{"compound": "monoclinic Ag₃OF", "space_group": "C2/m", "method": "ML-DFT-r2SCAN", "Fermi-level density of states [per eV per atom]": 0.0601}
{"compound": "orthorhombic Y₃Mg₄Fe₄", "space_group": "Immm", "method": "ML-DFT-r2SCAN", "ε″(633 nm)": 20.1}